Surrogate-model predictions

formula & method & remark & result \\
\hline
tetragonal PbClF(001)/rhombohedral Cs2O(10-14) interface & estimated r2SCAN+rVV10 & - & interface separation energy 0.4 J/m^2 \\
Pm-3m PrHg(110) on C2/m Sr2Ru3O10(10-1) & estimated r2SCAN+rVV10 & - & interface separation energy 4.6 J/m^2 \\
hexagonal LiPd(10-10)/tetragonal TiGa3(101) interface & estimated r2SCAN+rVV10 & - & interface separation energy 3 J/m^2 \\
TiAl(101) on MoSi2(001) (molybdenum disilicide structure) & estimated r2SCAN+rVV10 & this method has passed no lab check, and failed one on pairs that react & work of interfacial separation per unit area 3.5 J/m^2 \\
Be(0001)/cuprite-type Cu2O(111) interface & estimated r2SCAN+rVV10 & this method failed a lab check: a work of adhesion's change between two substrates & work of interfacial separation per unit area 2.9 J/m^2 \\
Fm-3m Au(100) on P21/m Nb2Se3(10-1) & estimated r2SCAN+rVV10 & - & interface separation energy 1 J/m^2 \\
Nb(110)/Al-terminated 312 MAX-type Ti3AlC2(0001) interface & estimated r2SCAN+rVV10 & this method has passed no lab check, and failed one on pairs that react & work of interfacial separation per unit area 3.9 J/m^2 \\
cubic SrPd2(111)/hexagonal YCu5(0001) interface & estimated r2SCAN+rVV10 & - & interface separation energy 2.3 J/m^2 \\